Output of a DFT surrogate for materials that may not exist (not calculations):

Q: What does ML-DFT (r2SCAN) give for Pr3Cu2Ag12 (space group Im-3m)?
A: The average elastic wave velocity v<sub>m</sub> is 1.87 km/s.

Q: What does ML-DFT (r2SCAN) give for the lanthanum gold silicide LaAuSi<sub>3</sub> (space group I4mm, tetragonal)?
A: The average elastic wave velocity v<sub>m</sub> is 2.74 km/s.

Task: estimate the ML-DFT (r2SCAN) result for Ba<sub>6</sub>Cu<sub>2</sub>Si<sub>9</sub>Pd<sub>12</sub>Pt (space group P6<sub>3</sub>/mmc, hexagonal).
Answer: average elastic wave velocity v<sub>m</sub> 2.15 km/s

Q: What does ML-DFT (r2SCAN) give for ordered NbCuGe<sub>0.5</sub>Si<sub>0.5</sub> (space group P4mm, tetragonal)?
A: The average elastic wave velocity v<sub>m</sub> is 3.81 km/s.

Q: What does ML-DFT (r2SCAN) give for La3MgSc5Ni6P7 (space group Cm)?
A: The average elastic wave velocity v<sub>m</sub> is 3.80 km/s.

Q: What does ML-DFT (r2SCAN) give for Tm7Zr8Re7Si6Sb6 (space group Pmmm)?
A: The average elastic wave velocity v<sub>m</sub> is 3.07 km/s.

Q: What does ML-DFT (r2SCAN) give for VAl<sub>4</sub>Hf<sub>3</sub>SiGe<sub>3</sub> (space group P3m1, trigonal)?
A: The average elastic wave velocity v<sub>m</sub> is 3.43 km/s.

Task: estimate the ML-DFT (r2SCAN) result for the silver niobium oxide AgNb<sub>2</sub>O<sub>5</sub> (space group Cmcm, orthorhombic).
Answer: average elastic wave velocity v<sub>m</sub> 2.91 km/s